{"compound": "Rb2 Te4 Th1 Tl2", "space_group": "C2/m, No. 12", "method": "ML-HSE", "estimated energy band gap [eV]": 1.63}
{"compound": "Ni2 O23 Pt2 Ta2 V6", "space_group": "Pmmm, No. 47", "method": "ML-r2SCAN+U", "heat of formation [eV/atom]": -2.14}